Estimates, from a fitted model

The ML-estimated shear modulus of Cd₂Si is 33.3 GPa at ambient temperature.

Right, the ML-estimated bandgap of LuBi1.94Sb0.06ClS4 is 1.3 electronvolts.

The ML-estimated elastic constant C44 of Cs3HoBr6 is 5.2 GPa at ambient temperature.

Rb2Mg2O3 has an ML-estimated enthalpy of formation of -2.3 eV/atom.

In contrast, Cs2Ge3(BiSe5)2 has an ML-estimated band gap energy of 1.18 eV.

In₀.₅₃₉Nb₃Mn₀.₂₄Te₃.₇₆: ML-estimated bulk modulus = 110 GPa

Typical ML-estimated band gap energy of zinc indate: 2.0 electronvolts

Subject: AgBiO₁.₃₇Se₀.₆₃ ML-estimated hardness
Hi, the value is 0.80 GPa.

Typical ML-estimated volume modulus of Nb₂InSi: 175 GPa

Chapter 3 focuses on BaLu2Ge2, with an ML-estimated photoelectric work function of 4.28 eV.

Similarly, the ML-estimated Debye temperature of ErPt₂Ce₂C is 215 kelvin.

The ML-estimated elastic constant C12 of PbMg0.6Nb0.4O3 [Pm-3m] (room temperature) is 69 GPa.

Under ambient conditions, HNiAsO₄ has an ML-estimated band gap of 3.2 eV.

Zr₀.₁Ti₀.₉B₂'s room-temperature ML-estimated Young's modulus is 520 GPa.

Similarly, the ML-estimated atomic volume Ω of EuB₂ is 13.17 Å³.

Regarding Y₃LuTeS₉, its ML-estimated thermal conductivity λ is 1.22 W m⁻¹ K⁻¹.